# Surrogate-model predictions for known or invented materials

Q: What does ML-r²SCAN+rVV10 give for a (11-20)-oriented surface of CdGaAsTe (space group P3m1, trigonal)?
A: The ionization energy is 5.2 eV.

Task: estimate the ML-r²SCAN result for EuTa7O19 (space group P6322).
Answer: shear modulus 65 GPa

Task: estimate the ML-GGA-PBEsol result for Sr4ScGa2FeO10 (space group P21/c, monoclinic).
Answer: shear modulus 56 GPa

Q: What does ML-r²SCAN+rVV10 give for bilayer GeS2 (remark: this method failed a lab check)?
A: The work of separation is 0.24 J/m².

Task: estimate the ML-r²SCAN result for crystalline Cu deposited on a-ZrO2, with 4.5 O/nm² at the interface (remark: a learned potential made the glass).
Answer: unrelaxed work of separation 2.7 J/m²

Q: What does ML-r²SCAN with hybrid band edges give for amorphous Nb0.7Mg0.3O2.05 on InP (remark: a learned potential made the glass; this method failed a lab check)?
A: The electron barrier is 1.6 eV.

Q: What does ML-DD-RSH-CAM with spin-orbit coupling give for In4IrS8 (space group P2/c)?
A: The estimated band gap is 1.1 eV.

Task: estimate the ML-r²SCAN with HSE06 band edges result for Ge(111) with a ZrNi overlayer (remark: this method failed a lab check).
Answer: electron barrier 0.4 eV

Task: estimate the ML-HSE06 with spin–orbit coupling result for ZnSe/MgSe, (110) orientation, at the in-plane lattice constant of Al0.75Ga0.25Sb (remark: this method failed a lab check).
Answer: electron barrier from the first layer into the second 0.9 eV

Task: estimate the ML-r²SCAN result for Cu3Ag on amorphous ZrO2 with 4.5 O/nm² between them (remark: a learned potential made the glass; this method failed a lab check).
Answer: effective work function 5.2 eV

Task: estimate the ML-r²SCAN with HSE06's shift result for amorphous Ce67Ta33 oxide (remark: a learned potential made the glass; this method failed a lab check).
Answer: estimated Tauc gap 3.7 eV

Task: estimate the ML model of a learned potential result for amorphous Sb38Sc26Al25La11 oxynitride with 28% N.
Answer: density 4.7 g/cm³

Q: What does ML-r²SCAN give for La6ScSn (space group P4/mmm, tetragonal)?
A: The bulk modulus is 34 GPa.

Task: estimate the ML-r²SCAN result for BaCa2CdO4 (space group R-3m, rhombohedral).
Answer: estimated band gap 2.8 eV

Task: estimate the ML-HSE result for SrPdGeO5 (space group C2/c).
Answer: estimated band gap 1.5 eV

Task: estimate the ML-r²SCAN with HSE06 band edges result for Si(100) with a PtGa2 overlayer, with S segregated at the interface (remark: this method failed a lab check).
Answer: electron barrier 0.6 eV